# ML estimates for possibly hypothetical materials (not first-principles results)

* Ca3(BO3)2(001) surface (space group Pnnm): ML-r2SCAN surface energy 0.88 J/m2
* Sr2GaSbO6 (space group Fm-3m), (111) surface: ML-r2SCAN surface energy 1.60 J/m2
* Nb2Fe2BiSb(20-1) surface (space group Pm): ML-r2SCAN+rVV10 surface energy 2.18 J/m2
* CuMg2GaS4(120) surface (space group Pmn21): ML-r2SCAN surface energy 0.54 J/m2
* SnGe7Si16Se48 (space group C2), (111) surface: ML-r2SCAN surface energy 0.33 J/m2
* Ca23PtSb8(CoO3)8(11-22) surface (space group P-6m2): ML-r2SCAN surface energy 0.95 J/m2
* CuScSn2As4(211) surface (space group I-42m): ML-r2SCAN surface energy 0.61 J/m2
* Pt8Sn2B(10-10) surface (space group P3m1): ML-r2SCAN surface energy 1.34 J/m2